MgZnGe$_2$Te$_2$O$_{12}$ (P3m1) was studied in ML-DFT-r2SCAN, where its electronic contribution to the dielectric constant from r2SCAN equals 3.84.
LaYIrO$_6$ (P-31c) was studied in ML-DFT-r2SCAN, where its electronic contribution to the dielectric constant from r2SCAN equals 6.08.
Within ML-DFT-HSE06, SrScAgSe2S (Cmcm) is found to have an electronic contribution to the dielectric constant of 6.92.
Within ML-HSE06, on the structure from r²SCAN+rVV10, Al$_2$Ga$_8$Hg$_2$Se$_{17}$ (Fddd) is found to have an optical dielectric constant ε$_∞$ calculated with HSE06 of 6.67.
Within ML-HSE06, on the structure from r²SCAN, Cs$_4$PaZnCdO$_7$ (P-1) is found to have an optical dielectric constant ε$_∞$ calculated with HSE06 of 3.50.
Mn$_{10}$AlHg$_3$BiO$_{26}$ (P-42m) was studied in ML-DFT-HSE06, where its electronic contribution to the dielectric constant equals 6.11.
Sr$_4$Sn$_5$GeO$_{16}$ (Cm) was studied in ML-r²SCAN and HSE06, where its electronic contribution to the dielectric constant equals 3.31.
MgY2O4 (Pnma) was studied in ML-DFT-r2SCAN, where its electronic contribution to the dielectric constant from r2SCAN equals 3.54.